formula; space group; case; method; remark; (+/0) defect level above the top of the valence band [eV]
wolframite InNbO₄; -; H interstitial (Hᵢ); ML-DFT-HSE06; further charges may be stable; 4.21
C28H16Cu2FeN12; P-1; B on N's site; ML-r2SCAN+rVV10 with HSE06 band edges; further charges may be stable; 0.30
Nd₂O₃; C2/m; substitutional I on the O site (I_O); ML-r2SCAN with HSE06 band edges; "further charges may be stable; 4f levels left out"; 4.64
Lu₂O₅Zr; Cmcm; substitutional Cl on the O site (Cl_O); ML-DFT-HSE06; further charges may be stable; 4.72
Cu₂SiTe₄Zn; I4̄2m; substitutional Sm on the Zn site (Sm_Zn); ML-r2SCAN+rVV10 with HSE06 band edges; "further charges may be stable; 4f levels left out"; 0.90
CuFeO₂; R3̄m; H interstitial (Hᵢ); ML-r2SCAN with HSE06 band edges; further charges may be stable; 1.01
AgAlS₅Zn₃; P1; Al antisite on the Zn site (Al_Zn); ML-r2SCAN with HSE06 band edges; further charges may be stable; 3.20
In₂O₅Ti; Pnma; substitutional Sn on the In site (Sn_In); ML-r2SCAN with HSE06 band edges; further charges may be stable; 3.63
AgRhO2; R-3m; erbium substitutional on silver; ML-r2SCAN with HSE06 band edges; "further charges may be stable; 4f levels left out"; 1.88
Sc₂Se₂Te; Immm; substitutional Zr on the Sc site (Zr_Sc); ML-r2SCAN+rVV10 with HSE06 band edges; further charges may be stable; 1.20
CdRb₄Sb₂; P1̄; Cd vacancy defect (Vac_Cd); ML-r2SCAN+rVV10 with HSE06 band edges; further charges may be stable; 0.48
Ca₂S₃Sn; P3̄m1; Ca antisite on the S site (Ca_S); ML-DFT-HSE06; further charges may be stable; 1.41
PdSe; P4₂/mbc; H interstitial (Hᵢ); ML-DD-RSH-CAM; further charges may be stable; 0.87
HgSe₃Zn₂; Cc; Se antisite on the Zn site (Se_Zn); ML-r2SCAN+rVV10 with HSE06 band edges; further charges may be stable; 0.50
KNbMo2Se6; R3; Se on Mo's site; ML-DFT-HSE06; further charges may be stable; 0.36
O₆SnSrTe; P312; substitutional F on the O site (F_O); ML-DD-RSH-CAM; further charges may be stable; 5.32
Ba₂IO₄P; Pbcm; O vacancy defect (Vac_O); ML-r2SCAN with HSE06 band edges; further charges may be stable; 1.80
SrNiO3; P63/mmc; Sr on Ni's site; ML-r2SCAN with HSE06 band edges; further charges may be stable; 1.51
Rb2Pt(CN)4; Imma; S on N's site; ML-DFT-HSE06; further charges may be stable; 2.13
AgFeO₂; R3̄m; Ag self-interstitial (Agᵢ); ML-r2SCAN with HSE06 band edges; further charges may be stable; 2.06
Li₃O₄Ta; C2/c; substitutional W on the Ta site (W_Ta); ML-DFT-HSE06; further charges may be stable; 4.27
GaInO₃; P6₃/mmc; substitutional Cl on the O site (Cl_O); ML-r2SCAN with HSE06 band edges; further charges may be stable; 3.26
C24H26N6O4; P-1; O vacancy; ML-DFT-HSE06; further charges may be stable; 0.30
Al₄BiSb₃; R3m; Sb vacancy defect (Vac_Sb); ML-DFT-HSE06; further charges may be stable; 0.45
Ba4Al2Te2S5; P4/mbm; S on Te's site; ML-r2SCAN+rVV10 with HSE06 band edges; further charges may be stable; 0.16
Mg3ZnS4; P3m1; interstitial Zn; ML-DFT-HSE06; further charges may be stable; 2.85
BFMg₂O₃; Pnma; substitutional Te on the F site (Te_F); ML-r2SCAN with HSE06 band edges; further charges may be stable; 2.34
Ag₂CeS₃; Cmmm; S vacancy defect (Vac_S); ML-DD-RSH-CAM; further charges may be stable; 0.81
Sc2Ge2O7; Aem2; interstitial O; ML-r2SCAN with HSE06 band edges; further charges may be stable; 1.49
AlInMg₂O₅; Cmcm; O self-interstitial (Oᵢ); ML-DFT-HSE06; further charges may be stable; 0.83
CoO₆Sr₂Ta; Fm3̄m; substitutional Pr on the Sr site (Pr_Sr); ML-r2SCAN with HSE06 band edges; "further charges may be stable; 4f levels left out"; 3.35
Ca2Mg2GeSn; P4mm; Dy on Ca's site; ML-r2SCAN with HSE06 band edges; "further charges may be stable; 4f levels left out"; 0.33